formula; symmetry; functional; predicted energy band gap [eV]
BaGe2O4; P-1; ML-r2SCAN+rVV10; 3.31